This document contains no calculations or measurements, only machine-learned estimates of what each named method would give. Some random noise has been added.

For tetragonal SrTiO3 containing a vacant Ti site and Mg occupying one Sr site as nearest neighbours, the estimated HSE06 pair dissociation energy (energy needed to split the neutral pair into isolated neutral defects) is 0.49 eV.
Turning to a vacancy whose nearest neighbours include one Sn and three Se in Ge (Fd-3m) (remark: all defects neutral), the estimated HSE06 total binding energy amounts to about 6.63 eV.
Within the estimated HSE06 approximation, the defect-pair binding energy (all species neutral, positive for attraction) for Ga on the Si sublattice with a single Bi atom replacing Ge as its nearest neighbour in SiGe takes the value 1.71 eV.
Going by estimated HSE06, the defect-pair binding energy (all species neutral, positive for attraction) for the 1NN complex of Bi at a site normally held by Ge with the B interstitial in SiGe should be 0.50 eV.
Going by estimated HSE06, the complex binding energy (sum of the two neutral formation energies minus that of the neutral pair) for an extra S atom between lattice sites as a nearest neighbour of one Cu atom in place of a host Ti atom in tetragonal SrTiO3 should be about 1.97 eV.
Q: What is the estimated r2SCAN best-site segregation energy for S substituting for Si at the buried interface of Pt2Si (ThH2 type)-covered Si(110) (remark: an idealized interface)? A: -1.6 eV.
The binding energy (neutral pair relative to its separate neutral parts, positive if bound) obtained with estimated HSE06 for a defect pair in InP (F-43m) with the Te-on-P substitution next to N substituting for P is about 0.6 eV.
Question: For a complex of one Ba atom in place of a host Ge atom and Pt at a site normally held by Ge at nearest-neighbour separation in Ge, what is the pair binding energy (energy of the isolated neutral defects minus that of the neutral pair) in estimated HSE06? Answer: about 1.45 eV.
With the estimated r2SCAN+rVV10 functional, the work of separation (relaxed separated slabs minus the joined interface, per unit area, with the impurity on its preferred side) for Na(110) bonded to TiO2-ended cubic perovskite-type SrTiO3(001) with 0.56 ML of H in between (remark: this method failed a lab check: a work of adhesion's change between two substrates) works out to 1.76 J/m2.
With exchange and correlation described by estimated r2SCAN, the segregation energy (best interface site versus semiconductor bulk, negative values favour pile-up) for the Pd_i defect placed at the amorphous Lu2O3-on-Ge(001) interface (remark: an idealized interface; a learned potential made the glass) is -0.4 eV.
